Estimates, from a fitted model

Columns: ML-estimated high-frequency dielectric constant; ML-estimated linear thermal expansion coefficient [10⁻⁶/K]; ML-estimated static relative permittivity; ML-estimated thermal conductivity [W/(m K)]; ML-estimated Debye temperature Θ_D [K]
palladium monochloride (PdCl) is 6.9 25 8.2 5.7 171
Ga0.6Zn0.4N is 5.2 5.1 10.6 28.8 559
Zn2Ge is 17.8 17 21.8 21.4 321
Pt0.97S1.6O0.4 is 12.8 9 14.2 21.0 241
scandium tribromide (ScBr3) (P63/m, No. 176) is 3.72 23 7.1 1.64 163
Ir2HgO4 is 7.2 4.6 12.5 6.6 238
CdTeSi3S6 is 5.1 10 8.0 1.35 227
HgLi2Sb2P2O12 is 3.11 10 9.7 2.37 394
SbN is 10.3 11 28.0 12.1 305
SnTa2Dy2O9 is 4.79 7.3 25.1 1.36 378
TiNaSN is 7.2 16 27.5 3.85 427
ordered Rb0.5Li0.5NH2 is 2.61 27 6.8 1.67 330
Nd2CuS4 is 7.8 12 18.2 1.27 287
Fe4F9 is 2.27 11 7.1 4.09 434
SiAs2O5 is 3.22 22 7.3 3.17 324
Fe4Sc3F20 is 2.26 19 7.6 3.72 374